Neural-network predictions for materials that may not exist (not calculations)

At the ML-r²SCAN and r²SCAN+rVV10 level, tetragonal Cs3CdI5 (I4/mcm) shows a static dielectric constant of 6.6.

At the ML-r²SCAN, with HSE06's ε∞ level, triclinic ThU3MnSbN7 (P-1) shows a static dielectric constant of 36.1.

At the ML-DFT-r2SCAN level, triclinic HfTi3O8 (P-1) shows a static dielectric constant of 35.0.

At the ML-DFT-r2SCAN level, Mg2Cd4Te7S7 (P-42m) shows a static dielectric constant of 13.0.

According to ML-r²SCAN+U and HSE06, tetragonal Al4V4Fe2O15 (P-4n2) has a static dielectric constant of 14.8.

At the ML-r²SCAN+U, with HSE06's ε∞ level, AgFeSn2O6 (C2/c) shows a static dielectric constant of 11.5.

At the ML-r²SCAN+U and HSE06 level, monoclinic MnB2S4O16 (P2_1/c) shows a static dielectric constant of 5.05.

According to ML-DFT-r2SCAN, monoclinic yttrium orthoniobate (C2/m) has a static dielectric constant of 15.4.

According to ML-DFT-r2SCAN, SrLa3NpTi4O15 (P21) has a static dielectric constant of 58.1.

At the ML-r²SCAN0 level, monoclinic KAgGaF6 (C2) shows a static dielectric constant of 5.62.

According to ML-DFT-r2SCAN, orthorhombic tungsten dioxydichloride (Pnma) has a static dielectric constant of 7.6.

According to ML-r²SCAN and r²SCAN+rVV10, InGa3S4 (P63mc) has a static dielectric constant of 8.4.